Estimates for ideal, clean interfaces

formula; theory; remark; work per unit area to separate the interface into two free surfaces [J/m^2]
PtSn(10-10)/Hf2S(10-12) junction; estimated r2SCAN+rVV10; -; 2.82
Mo(110)/MoN(10-11) junction; estimated r2SCAN+rVV10; -; 4.27
PaAs2(001)/CaMnO3(010) junction; estimated r2SCAN+rVV10; this method failed a lab check: work of separation; 1.9
ZnWO4(110)/SrIn2O4(100) junction; estimated r2SCAN+rVV10; -; 2.18
V(110)/YGe(001) junction; estimated r2SCAN+rVV10; -; 2.81
CoB(001)/Pt2Ge3(100) junction; estimated r2SCAN+rVV10; -; 3.36
BaSnO3(100)/LaOF(101) junction; estimated r2SCAN+rVV10; -; 1.33
Pm-3m PrCd(111) on I4/mmm TiAl3(001); estimated r2SCAN+rVV10; -; 2.31